Rough figures, taken from calculations and perturbed at random

Compound, Space group, System, Method, Remark, Result
β-Si3N4, -, P_Si substitutional defect immediately neighbouring P at a site normally held by Si, approximate HSE06, -, binding energy of the complex formed via P_Si(+1) + P_Si(+1) → P_Si–P_Si(+2) -0.6 eV
α-Al2O3, R-3c, interstitial H next to interstitial O, approximate HSE06, -, complex binding energy for total charge +1 0.21 eV
ZB InP, -, S on P's site next to a vacancy of P, approximate HSE06, the host may rearrange around S_P–v_P(0), association energy for S_P(+1) + v_P(-1) → S_P–v_P(0) 0.41 eV
cubic BAs, F-43m, V_B defect next to a vacancy on the As sublattice, approximate HSE06, v_As–v_B can rearrange into a lower defect; v_As(0) can rearrange into a lower defect, "binding energy, neutral complex from neutral partners 1.92 eV"
wurtzite GaN, P63mc, Zn on the Ga site paired with a missing N atom, approximate HSE06, -, binding energy with the Fermi level at mid-gap 1.3 eV
silicon, -, Au in place of one Si atom paired with Sb in place of one Si atom, approximate HSE06, at or just beyond a band edge in HSE06, ε(-1/-2) − E_V 1.37 eV
4H-SiC, -, nearest-neighbor pair of interstitial F and As on the Si site, approximate HSE06, -, charge-neutral pair binding energy 3.64 eV
wurtzite ZnO, -, Li on the Zn sublattice immediately neighbouring one Mg atom in place of a host Zn atom, approximate HSE06, a level of Li_Zn(0) may be missing; Li_Zn probably holds its hole too weakly here, binding energy (attraction positive) for Li_Zn(0) + Mg_Zn(0) → Li_Zn–Mg_Zn(0) 0.01 eV
β-Ga2O3, -, V_O-V_O pair, approximate HSE06, -, binding energy associated with v_O(0) + v_O(0) → v_O–v_O(0) 0.09 eV
"Hf0.5Zr0.5O2 in hafnia's polar orthorhombic form, with Hf and Zr in alternate (001) planes", -, F on O's site next to Y on Zr's site, approximate HSE06, -, binding energy of the pair in charge state 0 0.31 eV
monoclinic HfO2, P21/c, La-on-Hf substitution and the O monovacancy on neighbouring sites, approximate HSE06, -, "energy lowering upon pairing, La_Hf(-1) + v_O(-1) → La_Hf–v_O(-2) 0.21 eV"
monoclinic ZrO2, -, Si substituting for Zr directly beside the Sc_Zr substitutional defect, approximate HSE06, the host may rearrange around Sc_Zr–Si_Zr(+2); the host may rearrange around Sc_Zr(+1), binding energy (attraction positive) for Sc_Zr(+1) + Si_Zr(+1) → Sc_Zr–Si_Zr(+2) -0.04 eV
α-quartz GeO2, -, F on O's site next to a vacancy of Ge, approximate HSE06, F_O–v_Ge(-3) may not be converged; F_O–v_Ge can rearrange into a lower defect, ε(-1/-3) above the valence band maximum 3.63 eV
wurtzite AlN, -, Si-on-Al substitution immediately neighbouring the N interstitial, approximate HSE06, -, (+1/0) level measured from the valence band maximum 2.29 eV
2H-MoS2, P63/mmc, Ta on the Mo sublattice in the first coordination shell of the Mo monovacancy, approximate HSE06, -, neutral binding energy 0.84 eV
"In0.5Ga0.5As, with In and Ga in alternate (001) planes (the real alloy is mostly random)", -, Zn on interstitial sites with charge +2, approximate HSE06, -, activation energy for migration (within the (0 0 1) plane) 0.36 eV